Machine-learning estimates, not calculations

{"formula": "orthorhombic ZnSb (100)/tetragonal ThOS (001) stack", "xc": "ML-estimated r2SCAN+rVV10", "ideal work of separation (W_sep) [J/m^2]": 0.39}
{"formula": "tetragonal MnPt (101)/tetragonal Nb5Te4 (110) stack", "xc": "ML-estimated r2SCAN+rVV10", "ideal work of separation (W_sep) [J/m^2]": 1.59}